## Ba₃Al₃As₅ [R-3c, No. 167], In_As center
ML-r2SCAN+rVV10 with HSE06 band edges results
remark: further charges may be stable
ε(0/+1) − Ev: 0.55 eV

## ZrOS(100)/InSe(0001) (P-6m2) interface
ML-r2SCAN+rVV10 with HSE06 band edges results
valence band offset (ZrOS relative to InSe): -0.02 eV

## ZrO2 [Pca21], Sr on Zr's site
ML-r2SCAN with HSE06 band edges results
remark: further charges may be stable
ε(-1/0) − Ev: 0.81 eV

## Ag₂MgSiTe₄ [I-42m, No. 121], V_Ag center
ML-HSE06 results
remark: further charges may be stable
ε(-1/0) − Ev: 0.06 eV

## ZrGe(010) grown on Cu₆Sn₅(100)
ML-r2SCAN+rVV10 results
remark: this method failed a lab check
work per unit area to separate the interface into two free surfaces: 2.05 J/m²

## MnTaF6 [C2/m]
ML-r2SCAN+rVV10 results
hole effective mass mp*: 9.0 m₀

## Ba2HTeO6 [P1]
ML-HSE06 results
optical permittivity ε_opt: 3.48

## Sr₄TiN₄ [P-1, No. 2], at 300 K
ML-r2SCAN results
lattice thermal conductivity κ_pure of isotopically pure material: 2.47 W m-1 K-1

## Nb₅B₆(010) grown on PtGeSe(010)
ML-r2SCAN+rVV10 results
remark: this method failed a lab check
work per unit area to separate the interface into two free surfaces: 2.96 J/m²

## Ga(HF₂)F₂ [P2₁/m, No. 11]
ML-r2SCAN+rVV10 results
hole effective mass mp*: 6.2 m₀

## Rb₂GaSiF₆ [Fm-3m, No. 225]
ML-r2SCAN+rVV10 results
predicted band-gap energy: 2.42 eV

## monolayer PdSe2 on Os(0001)
ML-r2SCAN+rVV10 results
unrelaxed work of adhesion: 3.63 J/m²